Machine-learning estimates, not calculations

cubic SiGe(110) with a cubic V3Ge(110) overlayer | surrogate r2SCAN+rVV10 (remark: this method failed a lab check: work of separation) | work of separation: 4.16 J/m²